According to ML-r2SCAN+rVV10 with HSE06 band edges, the Cu (111) [Fm-3m]/CdS (100) [F-43m] contact (remark: this method failed a lab check) has a Schottky barrier to the conduction band of 0.55 eV.
At the ML-r2SCAN+rVV10 with HSE06 band edges level, the Ti3Al (0001) [P6_3/mmc]/Li3P (0001) [P6_3/mmc] contact (remark: this method failed a lab check) shows a Schottky barrier to the conduction band of -0.26 eV.
According to ML-r2SCAN+rVV10 with HSE06 band edges, the NiMnSb (111) [F-43m]/RbCl (100) [Fm-3m] contact (remark: this method failed a lab check) has a Schottky barrier to the conduction band of 1.54 eV.
At the ML-r2SCAN+rVV10 with HSE06 band edges level, the Pd3S (001) [Cmcm]/GeO2 (100) [P4_2/mnm] contact (remark: this method failed a lab check) shows a Schottky barrier to the conduction band of -0.04 eV.
At the ML-r2SCAN+rVV10 with HSE06 band edges level, the TiTc (100) [Pm-3m]/Ba3P2O8 (0001) [R-3m] contact (remark: this method failed a lab check) shows a Schottky barrier to the conduction band of 2.30 eV.
According to ML-r2SCAN+rVV10 with HSE06 band edges, the V5Si3 (100) [I4/mcm]/CaHCl (001) [P4/nmm] contact (remark: this method failed a lab check) has a Schottky barrier to the conduction band of 1.02 eV.
According to ML-r2SCAN+rVV10 with HSE06 band edges, the Hf (0001) [P6_3/mmc]/AlN (11-20) [P6_3mc] contact (remark: this method failed a lab check) has a Schottky barrier to the conduction band of 2.29 eV.
According to ML-r2SCAN+rVV10 with HSE06 band edges, the ThSe (100) [Fm-3m]/CaGeN2 (001) [I-42d] contact (remark: this method failed a lab check) has a Schottky barrier to the conduction band of 1.80 eV.
At the ML-r2SCAN+rVV10 with HSE06 band edges level, the Ta (100) [Im-3m]/PrOCl (001) [P4/nmm] contact (remark: this method failed a lab check; 4f levels left out) shows a Schottky barrier to the conduction band of 1.33 eV.
At the ML-r2SCAN+rVV10 with HSE06 band edges level, the PdSi (101) [Pnma]/LaNbO4 (110) [C2/c] contact (remark: this method failed a lab check) shows a Schottky barrier to the conduction band of 2.29 eV.
At the ML-r2SCAN+rVV10 with HSE06 band edges level, Im-3m K(100) on I-42d SiO2(001) (remark: this method failed a lab check) shows a Schottky barrier to the conduction band of 1.65 eV.
According to ML-r2SCAN+rVV10 with HSE06 band edges, the Ag (100) [Fm-3m]/Ba2ZrO4 (001) [I4/mmm] contact (remark: this method failed a lab check) has a Schottky barrier to the conduction band of 2.00 eV.
According to ML-r2SCAN+rVV10 with HSE06 band edges, the Pt (100) [Fm-3m]/Y2S3 (100) [Pnma] contact (remark: this method failed a lab check) has a Schottky barrier to the conduction band of 0.03 eV.
At the ML-r2SCAN+rVV10 with HSE06 band edges level, the VNi3 (101) [I4/mmm]/InGaZnO4 (11-20) [R3m] contact (remark: this method failed a lab check) shows a Schottky barrier to the conduction band of -0.05 eV.
According to ML-r2SCAN+rVV10 with HSE06 band edges, the MoN (10-10) [P6_3mc]/Cu3NbS4 (100) [P-43m] contact (remark: this method failed a lab check) has a Schottky barrier to the conduction band of 0.99 eV.
At the ML-r2SCAN+rVV10 with HSE06 band edges level, P-6m2 WC(10-10) on P4/nmm BiOBr(001) (remark: this method failed a lab check) shows a Schottky barrier to the conduction band of 0.43 eV.